Surrogate-model predictions

{"compound": "wurtzite GaN", "space_group": "P63mc", "system": "Ag_Ga-Zn_Ga pair", "method": "ML-predicted HSE06", "fixed-charge binding energy (q = -1) [eV]": 0.23}
{"compound": "c-Si", "system": "defect pair of N at a substitutional site and an interstitial vanadium atom", "method": "ML-hybrid DFT (HSE06)", "association energy (neutral defects, positive = bound) [eV]": 2.32}
{"compound": "α-Al2O3", "space_group": "R-3c", "system": "Ag on Al's site next to a vacancy of Al", "method": "ML-predicted HSE06", "binding energy associated with Ag_Al(0) + v_Al(+2) → Ag_Al–v_Al(+2) [eV]": 0.84}
{"compound": "monoclinic ZrO2", "space_group": "P21/c", "system": "Ag substituting for Zr and one P atom in place of a host Zr atom side by side", "method": "ML-HSE06", "charge-conserving binding energy for Ag_Zr(+1) + P_Zr(+1) → Ag_Zr–P_Zr(+2) [eV]": 0.8}
{"compound": "monoclinic HfO2", "space_group": "P21/c", "system": "Sc on Hf's site next to Ta on Hf's site", "method": "ML-predicted HSE06", "binding energy for E_F pinned at the conduction band's bottom [eV]": -0.15}
{"compound": "4H-SiC", "system": "complex of a F atom occupying a C site and a Li interstitial", "method": "estimated HSE06", "complex binding energy with E_F at the valence band's top [eV]": -1.04}
{"compound": "Hf0.5Zr0.5O2 in hafnia's polar orthorhombic form, with Hf and Zr in alternate (001) planes", "system": "Si_Zr substitution beside lutetium substituting for zirconium", "method": "surrogate HSE06", "binding energy (positive if they attract) (Lu_Zr(-1) + Si_Zr(+1) → Lu_Zr–Si_Zr(0)) [eV]": 0.34}
{"compound": "SiGe, ordered as zinc blende (the real alloy is random)", "system": "Sb on Si's site next to interstitial Cu", "method": "ML-HSE06", "association energy for Sb_Si(+1) + Cu_i(+1) → Sb_Si–Cu_i(+2) [eV]": -0.25}
{"compound": "wurtzite AlN", "system": "interstitial Be beside a Ca_Al substitution", "method": "estimated HSE06", "binding energy (attraction positive) for Ca_Al(0) + Be_i(+2) → Ca_Al–Be_i(+2) [eV]": 0.96}